Machine-learning estimates for known or invented materials:

Crystal	Space group	Case	Functional	Adsorption energy of H by RPBE [eV]
hexagonal Th4ZnNi7N8	P-6m2	(11-20) slab	ML-RPBE	-0.7